* YNiMg (Cmcm): ML-r2SCAN modulus of hydrostatic compression 67 GPa
* (112̄0) rhombohedral Zn₅SSe₄ surface (No. 160): ML-r2SCAN estimated forbidden gap width at the crystal surface 1.94 eV